Estimates, from a fitted model

# ML-estimated fusion temperature [K]; ML-estimated Debye temperature θ_D [K]; ML-estimated bulk modulus [gigapascals]; ML-estimated thermal conductivity [W/m·K]
CaBi = 1300 170 36.2 25
Zr0.95Hf0.05Br2.87 = 890 154 16.9 1.0
Al2Na9P5 = 1200 348 31.6 2.0
Cs3Bi2F9 = 910 178 21.9 0.57
Pd0.11Rh0.89 = 2000 443 253 120
Nb0.87B1.97Si0.03 = 3200 858 292 80
BaMn2 = 1100 184 34.6 2.2
germanium(II) chloride = 420 184 19.2 1.6
Fe2Si2Sr (P-3m1, trigonal) = 1500 384 81 4.9
PtSSi = 1600 389 178 13
KZnS = 1100 264 32.8 2.5
Cs3PrBr6 = 1000 115 13.2 0.46
Cs2S7Sn3 = 1000 181 21.7 1.0
BrCl2Rb = 430 131 9.9 0.56
Ge3Ru5 = 1700 353 227 5.1
La0.95Ho0.05B5.86 = 3000 722 173 90
BrI3PbTl2 = 660 103 15.7 0.27
NbW2 = 3100 337 281 67
Cl3Cu2K = 550 178 19.5 0.42
Eu2IN (R-3m) = 1500 203 44.7 1.9
GaI5Ni = 640 129 14.0 0.9
Sr3In2Ga3P7 = 1400 314 60 2.4
Al2As7Mg3Na9 = 1200 296 34.0 1.6
europium fluorochloride = 1300 261 56 1.9
Ru3Ge = 1900 403 262 17
Zr3P4 (I-43d) = 2100 419 129 5.2
NiSi6 = 1100 534 113 26
Ta0.4Zr0.6N0.927 = 3100 517 274 38
Ba2Hf7O16 = 2600 436 168 2.6
Co4Sb4Tm3 (Immm, orthorhombic) = 1600 295 106 6.0
Ru3Si = 2000 431 278 19
CuI4Rb2 = 610 101 11.3 0.57